CsAlO2 (R-3m) by ML-r²SCAN => κ$_L$ (avg., isotopically pure, 300 K, r2SCAN-BTE) 5.9 W/m-K
GaKO$_2$ (Cm, monoclinic) by ML-r²SCAN => κ$_L$ (avg., isotopically pure, 300 K, r2SCAN-BTE) 2.20 W/m-K
Ba2Sc2Te5 (C2/m), at 300 K by ML-r²SCAN => phonon thermal conductivity of the isotopically pure crystal 1.15 W/m-K
AlGaS$_4$Zn (I-4, tetragonal), 300 K by ML-r²SCAN+rVV10 => phonon thermal conductivity of the isotopically pure crystal 14.2 W/m-K
Gd$_2$Li$_3$Na$_3$O$_6$ (R-3, rhombohedral) by ML-r²SCAN => κ$_L$ (avg., isotopically pure, 300 K, r2SCAN-BTE) 2.75 W/m-K
Cd$_7$HgS$_8$Se$_8$Zn$_8$ (P1, triclinic) by ML-r²SCAN => κ$_L$ (avg., isotopically pure, 300 K, r2SCAN-BTE) 3.21 W/m-K
C$_3$Ga$_5$N (I-4, tetragonal), 300 K by ML-r²SCAN => phonon thermal conductivity of the isotopically pure crystal 30.6 W/m-K
Bi2GeSe4 (Cm), at 300 K by ML-r²SCAN => phonon thermal conductivity of the isotopically pure crystal 1.26 W/m-K
In$_2$OTe$_2$ (Cc, monoclinic) by ML-r²SCAN+rVV10 => κ$_L$ (avg., isotopically pure, 300 K, r2SCAN-BTE) 2.19 W/m-K
Ge$_2$Se$_8$SiSn (Cmce, orthorhombic), 300 K by ML-r²SCAN => phonon thermal conductivity of the isotopically pure crystal 1.49 W/m-K
CaCdS$_2$ (R-3m, rhombohedral) by ML-r²SCAN => κ$_L$ (avg., isotopically pure, 300 K, r2SCAN-BTE) 3.03 W/m-K
Bi$_3$SbTe$_6$ (R3m, rhombohedral), 300 K by ML-r²SCAN+rVV10 => phonon thermal conductivity of the isotopically pure crystal 1.26 W/m-K